To the reader: each result here is what a machine-learned model estimates the named functional would give, not a calculation or measurement. Some random noise has been added.

Checked the ML-r²SCAN+rVV10 work of adhesion (energy per area to part the interface into relaxed surfaces, leaving the impurity where the energy is lower) for NiAl (110) in contact with Ta2C (01-12) (anti-CdI2 structure) across an interface containing 1/3 ML of chromium (remark: this method has passed no lab check, and failed one on pairs that react) and got 4.1 J m-2.
We consider Y (0001) bonded to Ta2C (01-11) (anti-CdI2 structure) with a sheet density of 5.7e14 oxygen atoms per cm² in between (remark: this method has passed no lab check, and failed one on pairs that react), for which the ML-r²SCAN+rVV10 relaxed work of adhesion is 2.2 J m-2.
We report the ML-DFT-r2SCAN relaxed work of separation (cost per unit area of detaching the film, with the impurity on the more favourable face) for the TiN (001)/HfC (001) (rock salt structure) interface with oxygen at 7.0 atoms per nm² (remark: not checked against measurements) as 0.8 J m-2.
Entry for the In (101)/Ni2Si (210) (Co2Si structure) junction incorporating a sheet density of 8.9e14 oxygen atoms per cm² (remark: this method has passed no lab check, and failed one on pairs that react): ML-r²SCAN+rVV10 separation energy per unit area (after relaxation, impurity kept on the side that minimizes the energy) = 1.51 J m-2.
For the Ta (110)/AlF3 (11-20) (rhombohedral trifluoride structure) junction incorporating nitrogen at an areal density of 2.9 nm^-2 (remark: this method failed a lab check: a work of adhesion's change between two substrates), ML-r²SCAN+rVV10 gives the relaxed work of adhesion as 0.6 J m-2.
The value we adopt for the ML-r²SCAN+rVV10 relaxed work of separation (cost per unit area of detaching the film, with the impurity on the more favourable face) of MgGa2O4 (001) (spinel structure) covered first with boron at 1/4 monolayer coverage and then with Ni (111) (remark: this method failed a lab check: a work of adhesion's change between two substrates) is 2.0 J m-2.
For the Ni (001)/TiN (001) (rock salt structure) stack with 1.2e15 sulfur atoms per square centimetre between the layers (remark: not checked against measurements), ML-DFT-r2SCAN gives the relaxed separation work (lower of the values for leaving the impurity on the film or on the substrate) as 1.05 J m-2.
In the ML-r²SCAN+rVV10 description of Sn (100) bonded to Nb2O5 (111) (B-type pentoxide structure) with 6.0e14 atoms/cm² of zirconium in between (remark: this method failed a lab check: a work of adhesion's change between two substrates), the interfacial work of separation is about 1.55 J m-2.
The ML-r²SCAN+rVV10 data give the work of separation (relaxed, with the impurity staying on whichever surface gives the lower energy) for the interface between W (110) and MoN (10-11) (δ-MoN structure) containing nitrogen at a coverage of 1/4 ML (remark: this method has passed no lab check, and failed one on pairs that react) as about 4.04 J m-2.
As for Cr (110) in contact with ZrN (110) (rock salt structure) across an interface containing chlorine at an areal density of 3.4 nm^-2 (remark: this method has passed no lab check, and failed one on pairs that react), the separation energy per unit area (after relaxation, impurity kept on the side that minimizes the energy) with ML-r²SCAN+rVV10 comes out at 1.32 J m-2.
